Y$_{3}$TaO$_{7}$(010) (C222$_{1}$) on Sb$_{2}$AsS$_{2}$(20-1) (C2/m) / ML-r²SCAN+rVV10 (remark: this method failed a lab check) / interfacial work of separation: 0.64 J/m²
Ba4SrO5 (space group I4/m), N on O's site, in the growth that favours it most / ML-r²SCAN with HSE06 band edges (remark: further charges may be stable) / formation energy ΔE$_{f}$ with the Fermi level at the center of the bandgap: 1.13 eV
MgAl$_{3}$Rh$_{32}$ (space group Pcca, orthorhombic), (210) surface / ML-r2SCAN meta-GGA / electron work function: 4.85 eV
YCuOSe (space group P4/nmm, tetragonal), carbon incorporated on the oxygen sublattice / ML-r²SCAN with HSE06 band edges (remark: further charges may be stable) / acceptor ionization energy (0/−): 0.71 eV
Cmce BaB2Se6(001) on Fm-3m HfO2(111) / ML-r²SCAN+rVV10 (remark: this method failed a lab check) / interfacial work of separation: 0.37 J/m²
W-doped ZnO glass (18 cation % W) / ML-r²SCAN+rVV10 (remark: a learned potential made the glass) / energy of formation: -1.77 eV per atom
PbTc electrode on amorphous HfO$_{2}$ / ML-r2SCAN meta-GGA (remark: a learned potential made the glass) / ideal work of separation with unrelaxed surfaces: 0.26 J/m²
BaYCuCoO5 (space group P4/nmm), at 300 K / ML-r²SCAN+U / lattice thermal conductivity κ$_{l}$ in the absence of isotopic disorder: 4.7 W/mK